- amorphous Ti45Pb31Sr18Nb6 oxide: ML-r2SCAN+rVV10 (remark: a learned potential made the glass) gravimetric density 5.74 g/cm3
- amorphous Fe52Co24B24: ML-r²SCAN (remark: a learned potential made the glass) gravimetric density 7.57 g/cm3
- Ta₂O₅-SiO₂-Bi₂O₃ glass (molar ratio 30.1:49.6:20.3): ML-r2SCAN+rVV10 (remark: a learned potential made the glass) gravimetric density 6.28 g/cm3
- Mg₀.₈₄Si₀.₁B₀.₀₆O₀.₆₅N₀.₃₂ glass: ML-r2SCAN+rVV10 (remark: a learned potential made the glass) gravimetric density 2.81 g/cm3
- S₄₃Sn₃₃Ge₂₄ glass: ML-r2SCAN+rVV10 (remark: a learned potential made the glass) gravimetric density 4.50 g/cm3
- Te₆₁S₂₇Si₁₂ glass: ML-r2SCAN+rVV10 (remark: a learned potential made the glass) gravimetric density 4.51 g/cm3
- TiO₂-SiO₂ glass (molar ratio 86:14): ML-r2SCAN+rVV10 (remark: a learned potential made the glass) gravimetric density 3.64 g/cm3
- amorphous Mg12S88: ML-r2SCAN+rVV10 (remark: a learned potential made the glass) gravimetric density 2.07 g/cm3
- Hf₀.₆₄W₀.₃₆O₁.₁₈N₀.₇₉ glass: ML-r2SCAN+rVV10 (remark: a learned potential made the glass) gravimetric density 8.99 g/cm3
- TiO₂-In₂O₃-Ga₂O₃ glass (molar ratio 62.1:22.1:15.9): ML-r2SCAN+rVV10 (remark: a learned potential made the glass) gravimetric density 5.19 g/cm3
- La₀.₈₇W₀.₁₃O₁.₃N₀.₂₇ glass: ML-r2SCAN+rVV10 (remark: a learned potential made the glass) gravimetric density 6.40 g/cm3
- Si₀.₇₉Zr₀.₂₁O₁.₅N₀.₃₃ glass: ML-r2SCAN+rVV10 (remark: a learned potential made the glass) gravimetric density 2.99 g/cm3
- amorphous As18Se67Te15: ML-r2SCAN+rVV10 (remark: a learned potential made the glass) gravimetric density 4.59 g/cm3
- P₂O₅-Sc₂O₃-HfO₂ glass (molar ratio 35.4:22:42.5): ML-r2SCAN+rVV10 (remark: a learned potential made the glass) gravimetric density 4.50 g/cm3
- SiO₂-HfO₂ glass (molar ratio 91:9): ML-r2SCAN+rVV10 (remark: a learned potential made the glass) gravimetric density 2.71 g/cm3
- HfO₂-MgO-B₂O₃ glass (molar ratio 79.4:17.5:3.1): ML-r2SCAN+rVV10 (remark: a learned potential made the glass) gravimetric density 8.46 g/cm3
- BaO-B₂O₃-SiO₂ glass (molar ratio 58.3:14.3:27.4): ML-r2SCAN+rVV10 (remark: a learned potential made the glass) gravimetric density 4.38 g/cm3
- Ge₄₉Cu₂₇Hf₂₄ glass: ML-r²SCAN (remark: a learned potential made the glass) gravimetric density 9.37 g/cm3
- Sc₂O₃-HfO₂-Al₂O₃ glass (molar ratio 28.7:52.9:18.4): ML-r2SCAN+rVV10 (remark: a learned potential made the glass) gravimetric density 6.05 g/cm3
- Al₀.₈₆B₀.₁₄O₁.₀₉N₀.₂₇ glass: ML-r2SCAN+rVV10 (remark: a learned potential made the glass) gravimetric density 2.99 g/cm3
- HfO₂-TiO₂-SrO glass (molar ratio 47:34:19): ML-r2SCAN+rVV10 (remark: a learned potential made the glass) gravimetric density 6.61 g/cm3
- Co₅₉Ni₂₄Si₁₁Nb₆ glass: ML-r²SCAN (remark: a learned potential made the glass) gravimetric density 8.45 g/cm3
- amorphous In52Pd29Co19: ML-r²SCAN (remark: a learned potential made the glass) gravimetric density 8.62 g/cm3
- SiO₂-SrO-Al₂O₃-HfO₂ glass (molar ratio 67:18.1:6.4:8.5): ML-r2SCAN+rVV10 (remark: a learned potential made the glass) gravimetric density 3.28 g/cm3
- amorphous S57Sb13Se30: ML-r2SCAN+rVV10 (remark: a learned potential made the glass) gravimetric density 3.36 g/cm3
- Al₂O₃-Sc₂O₃ glass (molar ratio 53:47): ML-r2SCAN+rVV10 (remark: a learned potential made the glass) gravimetric density 3.47 g/cm3
- Se₅₂Te₃₁Ge₁₇ glass: ML-r2SCAN+rVV10 (remark: a learned potential made the glass) gravimetric density 4.73 g/cm3
- Si₀.₉₁P₀.₀₉O₁.₄₉N₀.₃₇ glass: ML-r2SCAN+rVV10 (remark: a learned potential made the glass) gravimetric density 2.42 g/cm3
- Sc₂O₃-GeO₂-In₂O₃ glass (molar ratio 51.2:40:8.8): ML-r2SCAN+rVV10 (remark: a learned potential made the glass) gravimetric density 4.38 g/cm3
- Co₅₆Fe₃₀Nb₁₄ glass: ML-r²SCAN (remark: a learned potential made the glass) gravimetric density 8.53 g/cm3
- amorphous B71Ta18Nb11: ML-r²SCAN (remark: a learned potential made the glass) gravimetric density 8.83 g/cm3
- amorphous Si58Y25Al17 oxide: ML-r2SCAN+rVV10 (remark: a learned potential made the glass) gravimetric density 3.20 g/cm3